Estimated by a model fitted to DFT

Crystal & Symmetry & Case & Method & Result \\
\hline
β-Si3N4 & - & single Zr atom replacing Si in the first coordination shell of substitutional Ta on the Si site & ML-HSE06 & binding energy (positive if they attract) (Ta_Si(0) + Zr_Si(0) → Ta_Si–Zr_Si(0)) 0.64 eV \\
monoclinic ZrO2 & - & single Cl interstitial and one Sn atom in place of a host Zr atom side by side & ML-predicted HSE06 & association energy for Sn_Zr(0) + Cl_i(0) → Sn_Zr–Cl_i(0) 0.23 eV \\
Hf0.5Zr0.5O2 in hafnia's polar orthorhombic form, with Hf and Zr in alternate (001) planes & - & complex of a single Y atom replacing Hf and Re at a site normally held by Hf at nearest-neighbour separation & surrogate HSE06 & charge-conserving binding energy for Re_Hf(0) + Y_Hf(-1) → Re_Hf–Y_Hf(-1) 0.05 eV \\
bixbyite In2O3 & Ia-3 & Na at a site normally held by In paired with the V_O defect at nearest-neighbour distance & surrogate HSE06 & neutral complex dissociation energy 5.36 eV \\
zircon, ZrSiO4 & - & 1NN complex of a single Sc atom replacing Zr with La on the Zr sublattice & estimated HSE06 & charge-conserving binding energy for La_Zr(+1) + Sc_Zr(0) → La_Zr–Sc_Zr(+1) 0.49 eV \\
wurtzite ZnO & - & Al occupying one Zn site next to the Li_i defect & ML-HSE06 & binding energy (positive if they attract) (between neutral defects) -0.59 eV \\
silicon & - & interstitial Co next to interstitial Na & ML-estimated HSE06 & binding energy for Co_i(0) + Na_i(+1) → Co_i–Na_i(+1) 0.11 eV \\
germanium & - & 1NN complex of the Li interstitial with a single Li interstitial & estimated HSE06 & defect-pair binding energy for Li_i(+1) + Li_i(+1) + 2 e⁻ → Li_i–Li_i(0) 0 eV \\